Machine-learning estimates, not calculations

Formula & Method & Remark & Work of separation [J/m²] \\
\hline
YbIn(110) on Y$_2$BiO$_2$(001) & estimated r2SCAN+rVV10 & - & 2.03 \\
ZrTe(11$\bar{2}$0) on V$_5$Si$_3$(110) & estimated r2SCAN+rVV10 & - & 2.76 \\
FeSn(20$\bar{2}$1) on IrSi(101) & estimated r2SCAN+rVV10 & - & 2.45 \\
NdSb(100) on Ba$_2$Bi$_2$O$_5$(100) & estimated r2SCAN+rVV10 & this method failed a lab check: work of separation & 0.9 \\
YPt$_3$(110) on Ta$_3$B$_2$(100) & estimated r2SCAN+rVV10 & - & 4.87 \\
RuAl(111) on Y$_2$C(0001) & estimated r2SCAN+rVV10 & - & 3.52 \\
WSi$_2$(101) on Pb(100) & estimated r2SCAN+rVV10 & - & 1.47 \\
P6322 Ni3N(0001) on P-421m BaTe3(101) & estimated r2SCAN+rVV10 & this method failed a lab check: work of separation & 2.17 \\
AlB2-type YSi$_2$(10$\bar{1}$1) on RbTbSe$_2$(0001) & estimated r2SCAN+rVV10 & this method failed a lab check: work of separation & 0.32 \\
Zr$_2$InN(10$\bar{1}$0) on Ba$_2$HfS$_4$(001) & estimated r2SCAN+rVV10 & this method failed a lab check: work of separation & 0.96 \\
rhombohedral Ga$_2$O$_3$(01$\bar{1}$2) on Sr$_3$BiN(110) & estimated r2SCAN+rVV10 & - & 1.59 \\
HoRh(100) on Ti$_4$O$_5$(001) & estimated r2SCAN+rVV10 & - & 2.96 \\
CuSbS$_2$(001) on PbClF(001) & estimated r2SCAN+rVV10 & - & 0.25 \\
Zn$_2$PN$_3$(100) on BaCu$_2$O$_2$(100) & estimated r2SCAN+rVV10 & - & 1.62 \\
P63/mmc Tm(10-10) on P63/mmc PtSn(10-10) & estimated r2SCAN+rVV10 & - & 3.34 \\
K(110) on MgSe(100) & estimated r2SCAN+rVV10 & this method failed a lab check: work of separation & 0.53 \\
Ga(010) coating on Ta$_3$N$_5$(110) & estimated r2SCAN+rVV10 & this method failed its lab check & 1.17 \\
PtSb(10$\bar{1}$1) on ZrSi(111) & estimated r2SCAN+rVV10 & - & 2.51 \\
Y(0001) coating on AlN(10$\bar{1}$0) & estimated r2SCAN+rVV10 & this method failed its lab check & 2.65 \\
PtIn$_2$(111) on Cu$_2$WS$_4$(001) & estimated r2SCAN+rVV10 & this method failed a lab check: work of separation & 0.44 \\
V$_3$Sn(111) on Mo(111) & estimated r2SCAN+rVV10 & - & 5.03 \\
cubic HfO$_2$(111) on KLaTe$_2$(0001) & estimated r2SCAN+rVV10 & - & 0.26 \\
WC(11$\bar{2}$0) on Bi$_2$Al$_4$O$_9$(010) & estimated r2SCAN+rVV10 & this method failed a lab check: work of separation & 1.36 \\
Na(110) on ScAl$_3$(111) & estimated r2SCAN+rVV10 & - & 0.98 \\